Calculated results with some random noise added

## monoclinic hafnia (P2$_{1}$/c), nearest-neighbor $\mathrm{Nb_{Hf}}$–$\mathrm{Si_{Hf}}$ pair
approximate hybrid DFT (HSE06) results
complex binding energy for neutral defects (energy cost of separating the pair): 0.12 eV

## monoclinic gallium(III) oxide, nearest-neighbor $\mathrm{Hf_{Ga}}$–$\mathrm{O_{i}}$ pair
approximate hybrid DFT (HSE06) results
complex binding energy for n-type limit, E$_{F}$ = E$_{c}$ (energy cost of separating the pair): 2.52 eV